Approximate values from a learned model for known or invented materials (not calculations):

| Compound | Space group | Theory | Remark | Result |
|---|---|---|---|---|
| Au2ZnSnSeS3 | P1 | ML-DFT-r2SCAN | without LO-TO splitting | top optical phonon 350 cm-1 |
| tetragonal Zn2SnGeAs4 | #121 | ML-DFT-r2SCAN | - | electronic permittivity 14.5 |